crystal, theory, remark, result
glassy Se₅₁Ge₂₈Ga₁₅S₆, an ML model of a learned potential, -, density ρ 4.5 g/cm3
CaSn₀.₅Ge₀.₅O₃/LaAl₀.₅Sc₀.₅O₃ heterojunction on SrTiO₃(001), an ML model of a dielectric-dependent hybrid+SOC, this method failed a lab check, ΔE_c (LaAl₀.₅Sc₀.₅O₃ relative to CaSn₀.₅Ge₀.₅O₃) 2.3 eV